Estimated by a model fitted to DFT

wurtzite GaN, Fe atom occupying a Ga site paired with a Cl_i interstitial by ML-estimated HSE06 → charge-neutral pair binding energy 1.02 eV